These calculated values have been blurred a little, so none is exact

When a complex of a Nb-on-Mo substitution and a C-on-S substitution (Nb_Mo–C_S) in 2H-MoS2 is calculated with approximate DFT-HSE06, the binding energy (positive if they attract) (C_S(-1) + Nb_Mo(-1) → C_S–Nb_Mo(-2)) is -0.64 eV.
We ran approximate DFT-HSE06 on a complex of the Si self-interstitial and a substitutional As dopant (Si_i–As_Si) in diamond cubic Si (remark: As_Si–Si_i(0) has rearranged away from the named sites) and found that its binding energy (positive if they attract) (As_Si(+1) + Si_i(-1) → As_Si–Si_i(0)) is 0.83 eV.
We ran approximate DFT-HSE06 on a complex of a N-on-O substitution and a N-on-O substitution (N_O–N_O) in θ-Al2O3 (space group C2/m, monoclinic) and found that its binding energy (positive if they attract) (N_O(-1) + N_O(-1) → N_O–N_O(-2)) is -0.67 eV.
When a complex of a Sr-on-Hf substitution and a Ca-on-Hf substitution (Sr_Hf–Ca_Hf) in monoclinic HfO2 (space group P21/c, monoclinic) is calculated with approximate DFT-HSE06 (remark: the host may rearrange around Ca_Hf–Sr_Hf(-2); the host may rearrange around Ca_Hf(0)), the binding energy (positive if they attract) (Ca_Hf(0) + Sr_Hf(-2) → Ca_Hf–Sr_Hf(-2)) is 0.8 eV.
When a complex of a Sc-on-Al substitution and a Be-on-Al substitution (Sc_Al–Be_Al) in 2H-AlN is calculated with approximate DFT-HSE06, the transition level below conduction band (+1/0) is 5.55 eV.
We ran approximate DFT-HSE06 on Pt_i diffusion in cubic ZnS (space group F-43m, cubic) (zinc-blende, neutral) and found that its migration barrier (in all three dimensions) is 1.26 eV.
We ran approximate DFT-HSE06 on a complex of F at an interstitial site and a N-on-C substitution (F_i–N_C) in 4H-SiC and found that its binding energy (positive if they attract) (N_C(+1) + F_i(-1) → N_C–F_i(0)) is 1 eV.
When diffusion of P-site S via P vacancies in cubic GaP (space group F-43m, cubic) (zinc-blende, +2 charge state) is calculated with approximate DFT-HSE06 (remark: The guest and the vacancy have formal charges of one sign, so they may repel, and be kept together only by the definition), the migration barrier (in all three dimensions) is 2.78 eV.
When a complex of an O-site vacancy and a Ge-on-La substitution (V_O–Ge_La) in A-type La2O3 is calculated with approximate DFT-HSE06, the transition level above valence band (+3/+1) is 2.94 eV.
When Al on Si's site next to La on Zr's site in ZrSiO4 (space group I41/amd) is calculated with approximate DFT-HSE06 (remark: Al_Si–La_Zr(+2) can rearrange into a lower defect; the host may rearrange around Al_Si–La_Zr(+2); the host may rearrange around Al_Si–La_Zr(+1)), the transition level above valence band (+2/+1) is -0.54 eV.
When a complex of a Ta-on-Zr substitution and a Si-on-Zr substitution (Ta_Zr–Si_Zr) in monoclinic ZrO2 is calculated with approximate DFT-HSE06, the binding energy (positive if they attract) (Si_Zr(-1) + Ta_Zr(0) → Si_Zr–Ta_Zr(-1)) is -0.05 eV.
We ran approximate DFT-HSE06 on Nb on W's site next to interstitial H in 2H-WSe2 (space group P63/mmc) and found that its binding energy (positive if they attract) (between neutral defects) is 1.86 eV.